Values estimated by a neural network for known or invented materials (not first-principles results):

ML-r2SCAN+rVV10 gives In2S5Si [P1, no. 1] a hole mass of 1.94 m₀.